Calculated results with some random noise added

InGaZnO4 (P2/m), single In vacancy with one W atom in place of a host In atom as its nearest neighbour, an ordered alloy / approximate HSE06 (remark: W_In(+3) may not be converged) / complex binding energy with E_F at mid-gap: 3.56 eV
CaF2 (Fm-3m), Y substituting for Ca in the first coordination shell of one O atom in place of a host F atom / approximate HSE06 / (+1/0) level measured from the valence band maximum: 3.63 eV
α-quartz SiO2, F on O's site next to Hf on Si's site / approximate HSE06 / binding energy with the Fermi level at mid-gap: 1.12 eV
CdTe (F-43m), mobile interstitial Pt with charge 0, zinc-blende / approximate r2SCAN / long-range migration barrier (in all three dimensions): 0.51 eV
zinc-blende AlAs, Te on As's site next to interstitial H / approximate HSE06 (remark: Te_As–H_i(+2) is lower with its parts further apart) / thermodynamic +2/0 level above the valence band: 0.56 eV
baddeleyite (ZrO2), Ga on Zr's site next to Ta on Zr's site / approximate HSE06 / association energy for Ga_Zr(0) + Ta_Zr(+1) → Ga_Zr–Ta_Zr(+1): 0.18 eV
HfZrO4 (Pc), Mg on Hf's site next to Ti on Hf's site, an ordered alloy / approximate HSE06 / location of ε(-2/-3) above the valence band edge: 4.19 eV
wurtzite AlN (P63mc), Ga on Al's site next to Si on Al's site / approximate HSE06 / ε(+1/-1) above the valence band maximum: 5.38 eV